crystal & symmetry & case & method & remark & E(+/0) - E$_{VBM}$ [eV] \\
\hline
Ge4AsTe4 & Cm & Ge vacancy & ML-r2SCAN with HSE06 band edges & further charges may be stable & 0.11 \\
Zn4As6N12S & I-43m & Al on Zn's site & ML-r2SCAN with HSE06 band edges & further charges may be stable & 3.75 \\
Sr$_2$CaO$_3$ & P$\bar{3}$m1 & Pm substitutional on Sr (PmSr) & ML-HSE06 & further charges may be stable; 4f levels left out & 4.89 \\
Ba$_2$CdO$_3$ & Cmc2$_1$ & native Cd interstitial (Cd$_{i}$) & ML-r2SCAN with HSE06 band edges & further charges may be stable & 2.48 \\
InSb & F$\bar{4}$3m & Sn substitutional on In (SnIn) & ML-HSE06 & further charges may be stable & 0.37 \\
Ba$_2$CeThN$_4$ & P2/m & native N interstitial (N$_{i}$) & ML-HSE06 & further charges may be stable & 0.82 \\
SiC & P3m1 & La substitutional on Si (LaSi) & ML-r2SCAN with HSE06 band edges & further charges may be stable & 0.60 \\
Rb$_6$In$_5$Ga$_2$As$_9$ & P$\bar{4}$m2 & native As interstitial (As$_{i}$) & ML-HSE06 & further charges may be stable & 0.47 \\
ZnO & P63mc & F on O's site & ML-DD-RSH-CAM & further charges may be stable & 3.84 \\
CsTa3O6(SeO3)2 & P-3m1 & W on Ta's site & ML-r2SCAN with HSE06 band edges & further charges may be stable & 3.43 \\
Bi$_4$V$_2$O$_{11}$ & P$\bar{1}$ & Pm substitutional on vanadium (Pm$_{V}$) & ML-DD-RSH-CAM & further charges may be stable; 4f levels left out & 1.10 \\
Ca$_3$ZnO$_4$ & P4/mmm & O vacancy (VO) & ML-r2SCAN with HSE06 band edges & further charges may be stable & 2.95 \\